Surrogate-model predictions

a film of Pm-3m SrTl(111) on Pca2_1 ZrO2(210) was studied in surrogate r2SCAN+rVV10 (remark: this method failed a lab check: work of separation), where its work of separation equals 1.5 J/m².
a film of I4_1md NbP(101) on Pm-3m YPt3(110) was studied in surrogate r2SCAN+rVV10, where its work of separation equals 4 J/m².
Within surrogate r2SCAN+rVV10, Fd-3m LaMg2(111) on Cmcm CaTi2O4(021) is found to have a work of separation of 2.6 J/m².
Within surrogate r2SCAN+rVV10, a film of Pmmn Cu3Al(100) on Pnma SrCO3(001) (remark: this method failed a lab check: work of separation) is found to have a work of separation of 0.5 J/m².
Within surrogate r2SCAN+rVV10, I41/amd WB(001) on Fm-3m Cu(100) is found to have a work of separation of 3.9 J/m².
Within surrogate r2SCAN+rVV10, P63/mmc SrAgP(10-12) on Cmcm KCuO2(010) is found to have a work of separation of 0.9 J/m².
a film of Pm-3m SmRh(100) on Ama2 Sr2SnS4(100) was studied in surrogate r2SCAN+rVV10 (remark: this method failed a lab check: work of separation), where its work of separation equals 1.8 J/m².
Within surrogate r2SCAN+rVV10, I4/mcm CuAl2(110) on Pm-3m ScAl3(110) is found to have a work of separation of 2.7 J/m².
a film of Pnnm CuSe2(010) on Fm-3m K2S(110) was studied in surrogate r2SCAN+rVV10 (remark: this method failed a lab check: work of separation), where its work of separation equals 0.6 J/m².
a film of Fm-3m ScS(100) on Pnma SrHfO3(010) was studied in surrogate r2SCAN+rVV10 (remark: this method failed a lab check: work of separation), where its work of separation equals 0.9 J/m².
Within surrogate r2SCAN+rVV10, P63/mmc Ru(10-10) on I4/mmm Dy2O2Te(101) (remark: this method failed a lab check: work of separation) is found to have a work of separation of 1.8 J/m².
Within surrogate r2SCAN+rVV10, Im-3m Mo(110) on P63/mmc LiO(0001) (remark: this method failed a lab check: work of separation) is found to have a work of separation of 0.8 J/m².